A fitted model's guesses for possibly hypothetical materials (not calculations)

TaPd6Ga [P4/mmm]
functional: ML-DFT-r2SCAN
free-carrier plasma frequency: 2.42 eV

K3Ga6Ge7Y4 [#216]
functional: ML-r²SCAN+rVV10
shear modulus: 32.6 GPa